Ag2BaSiS4 [I-42m]
functional: ML-r²SCAN
reflectance below the gap: 0.168

triclinic Ca₁₂V₇ReO₃₂ [P1]
functional: ML-r²SCAN
reflectance below the gap: 0.114

monoclinic Ba₂MoF₈ [C2/m]
functional: ML-HSE06
reflectance below the gap: 0.0402

trigonal SrV₂O₆ [P-31m]
functional: ML-HSE06
reflectance below the gap: 0.149

rhombohedral CaV(BO₃)₂ [R-3]
functional: ML-HSE06
reflectance below the gap: 0.102

tetragonal AgBi₂AsS₂ [I-4]
functional: ML-HSE06
reflectance below the gap: 0.325

monoclinic MgV₂O₄ [P2/c]
functional: ML-HSE06
reflectance below the gap: 0.126

rhombohedral Zn₂MnGeO₆ [R3]
functional: ML-HSE06
reflectance below the gap: 0.152

tetragonal La₂Ag₂O₂TeSe [P4mm]
functional: ML-HSE06
reflectance below the gap: 0.198

cubic NaZnAs [F-43m]
functional: ML-HSE06
reflectance below the gap: 0.261

trigonal Ba₅Ir₂O₉ [P321]
functional: ML-r²SCAN
reflectance below the gap: 0.165

Lu(HSiO2)3 [P21/c]
functional: ML-r²SCAN
reflectance below the gap: 0.0593

trigonal BaSr₂Bi₂ [P-3m1]
functional: ML-HSE06
reflectance below the gap: 0.224

trigonal CaGa₂H₈ [P-3m1]
functional: ML-HSE06
reflectance below the gap: 0.079

rhombohedral GaNO₃ [R3m]
functional: ML-HSE06
reflectance below the gap: 0.070

monoclinic Ba₂Bi₂O₂Se₃ [C2/m]
functional: ML-HSE06
reflectance below the gap: 0.227

trigonal MgCd₂P₂ [P-3m1]
functional: ML-HSE06
reflectance below the gap: 0.293

triclinic Ba₃As₂O₆ [P-1]
functional: ML-HSE06
reflectance below the gap: 0.087

monoclinic Be₂TeO₅ [C2/c]
functional: ML-r²SCAN
reflectance below the gap: 0.092

Mg2SnO2(BO3) [P21]
functional: ML-r2SCAN+U and HSE06
reflectance below the gap: 0.094

tetragonal Ba₂CaSc₂O₆ [I4/mmm]
functional: ML-r²SCAN
reflectance below the gap: 0.111

monoclinic Zn₂MoO₄(WO₃) [P2₁]
functional: ML-HSE06
reflectance below the gap: 0.134

orthorhombic BaGe₆N₈ [Imm2]
functional: ML-r²SCAN
reflectance below the gap: 0.148

monoclinic Cs₇KAg₇I₁₅ [Cm]
functional: ML-r2SCAN and r2SCAN+rVV10
reflectance below the gap: 0.097

triclinic V₆Si₄O₁₇ [P1]
functional: ML-HSE06
reflectance below the gap: 0.104

rhombohedral Li₈PbO₆ [R-3]
functional: ML-r²SCAN
reflectance below the gap: 0.089

trigonal GaGeAsTe [P3m1]
functional: ML-HSE06
reflectance below the gap: 0.282

monoclinic FeAgP₄O₁₂ [P2₁/c]
functional: ML-r²SCAN
reflectance below the gap: 0.073

monoclinic Sc₆SbAsSe₁₃ [C2]
functional: ML-HSE06
reflectance below the gap: 0.255

monoclinic SrCu₃V₂O₈(OH)₂ [C2/m]
functional: ML-HSE06
reflectance below the gap: 0.107

rhombohedral ScAl₇O₁₂ [R3c]
functional: ML-r²SCAN
reflectance below the gap: 0.085

Y3BiO6 [R-3]
functional: ML-HSE06
reflectance below the gap: 0.118